ML estimates for possibly hypothetical materials.

Within ML-PBEsol, HoY3Ti4O14 (space group C2/c, monoclinic) (remark: 4f levels left out) is found to have an estimated VBM–CBM gap of 2.9 eV.